Estimates from a network trained on simulations (not simulated directly):

Q: What does ML-r2SCAN+rVV10 give for SnCuLa3S7 in P63, hexagonal?
A: The formation energy is -1.80 eV per atom.

Task: estimate the ML-r2SCAN with HSE06 band edges result for Zr_Y in CuY3GeS7 in P63, hexagonal (remark: further charges may be stable).
Answer: charge-state transition level (1-/0) referenced to the VBM 2.45 eV

Q: What does ML-r2SCAN+rVV10 give for bilayer V2PtSe7 (remark: this method failed a lab check)?
A: The ideal work of separation is 0.343 J/m².

Q: What does ML-r²SCAN give for Ni2MnSO3F3 in P-1, triclinic?
A: The formation energy is -1.88 eV per atom.

Q: What does ML-r2SCAN+rVV10 with HSE06 band edges give for Sb_Ge in GeSe2 in Fdd2, orthorhombic (in the growth that favours it most) (remark: further charges may be stable)?
A: The formation energy ΔEf with the Fermi level at the center of the bandgap is 1.04 eV.

Q: What does ML-r²SCAN give for melt-quenched amorphous B4Hf3O81P12 (remark: a learned potential made the glass)?
A: The energy of formation is -2.31 eV per atom.

Q: What does ML-r²SCAN give for InBeSbTe in R3m, rhombohedral?
A: The isotopically pure average lattice thermal conductivity at 300 K (r2SCAN, BTE) is 14.6 W/(m K).

Q: What does ML-r²SCAN give for the (100) surface of Sr21In8Tl7 in Fm-3m?
A: The work function Φ is 2.94 eV.

Q: What does ML-r²SCAN give for Al3Ga4AgSr2 in P-4m2, tetragonal?
A: The formation energy is -0.39 eV per atom.

Q: What does ML-r2SCAN with HSE06 band edges give for the CrB2/c-BN(001) contact (remark: this method failed a lab check)?
A: The Schottky barrier Φn is 2.96 eV.

Q: What does ML-r²SCAN give for melt-quenched amorphous Mg0.56Si0.39Sc0.05OxNy (N/(N+O) = 0.07) (remark: a learned potential made the glass)?
A: The ΔEf is -2.83 eV per atom.

Q: What does ML-r2SCAN+rVV10 give for SiGe2As4 in P-42m, tetragonal?
A: The G is 38.0 GPa.

Task: estimate the ML-r2SCAN+rVV10 with HSE06 band edges result for F-43m LiZnP(110) on F-43m ZnTe(110).
Answer: valence band step from ZnTe to LiZnP 0.26 eV

Q: What does ML-r2SCAN and r2SCAN+rVV10 give for InPbCsBr6 in P312, trigonal?
A: The electronic contribution to the dielectric constant is 3.19.

Task: estimate the ML-r2SCAN with HSE06 band edges result for the ErS/β-Ga2O3(100) contact (remark: this method failed a lab check; 4f levels left out).
Answer: Schottky barrier Φn 0.07 eV

Q: What does ML-r2SCAN with HSE06 band edges give for the Er2Pt/InAlAs2(001) contact (remark: this method failed a lab check; 4f levels left out)?
A: The Schottky barrier Φn is 0.20 eV.

Task: estimate the ML-r2SCAN with hybrid band edges result for V0.7Mo0.3O2.35 on 4H-SiC (remark: a learned potential made the glass; this method failed a lab check).
Answer: ΔEc (V0.7Mo0.3O2.35 relative to 4H-SiC) -0.16 eV

Q: What does ML-r2SCAN with HSE06's shift give for melt-quenched amorphous Si0.48Mg0.3Al0.22O1.59 (remark: a learned potential made the glass; this method failed a lab check)?
A: The estimated Tauc band gap is 6.02 eV.

Q: What does ML-r²SCAN give for a solid solution of oxygen in rhodium at a temperature of 850 K?
A: The grain boundary segregation free energy is -1.12 eV.

Task: estimate the ML-DD-RSH-CAM result for V_N in TiMgN2 in Pna21, orthorhombic (remark: further charges may be stable).
Answer: charge-state transition level (0/1+) referenced to the VBM 3.08 eV

Q: What does ML-r2SCAN+rVV10 with HSE06 band edges give for F_S in Cd2HgSe2S in Cmc21, orthorhombic (in the growth that favours it most) (remark: further charges may be stable)?
A: The formation energy ΔEf with the Fermi level at the center of the bandgap is 0.63 eV.

Q: What does ML-r2SCAN+rVV10 with HSE06 band edges give for the Pm-3m FeCo(110)/F-43m CdS(100) interface (remark: this method failed a lab check)?
A: The Schottky barrier Φn is 0.69 eV.

Q: What does ML-r2SCAN with HSE06's shift give for melt-quenched amorphous Ge4In12Te84 (remark: a learned potential made the glass; this method failed a lab check)?
A: The estimated Tauc band gap is 0.60 eV.

Task: estimate the ML-r2SCAN+rVV10 result for melt-quenched amorphous Si0.66Ca0.17Sr0.17O1.66 (remark: a learned potential made the glass).
Answer: energy of formation -3.13 eV per atom

Q: What does ML-r2SCAN+rVV10 with HSE06 band edges give for the P6/mmm SrPd5(10-10)/Pnma BaBr2(001) interface (remark: this method failed a lab check)?
A: The Schottky barrier Φn is 2.25 eV.

Task: estimate the ML-r2SCAN+rVV10 result for C15H11ClO4 in P21, monoclinic.
Answer: estimated band gap 2.88 eV

Task: estimate the ML-r²SCAN result for the LaNi3/AlSb(001) contact.
Answer: energy per unit interface area -0.60 J/m²

Q: What does ML-r2SCAN with HSE06 band edges give for Li_Mg in Mg3CaSiN4 in I41/a, tetragonal (remark: further charges may be stable)?
A: The charge-state transition level (1-/0) referenced to the VBM is 0.77 eV.

Q: What does ML-r²SCAN give for Cr2AgLi3O8 in P-3m1, trigonal?
A: The CBM effective mass is 5.7 m₀.

Q: What does ML-r²SCAN give for the AlIn5Sr6 (100) surface in Cmmm, orthorhombic?
A: The work function Φ is 3.09 eV.

Task: estimate the ML-r²SCAN result for HgCu2Cs3F9 in P-3m1, trigonal.
Answer: formation energy -2.30 eV per atom

Task: estimate the ML-r²SCAN result for Sn2HfCa2Ba4O12 in C2/m, monoclinic.
Answer: isotopically pure average lattice thermal conductivity at 300 K (r2SCAN, BTE) 2.88 W/(m K)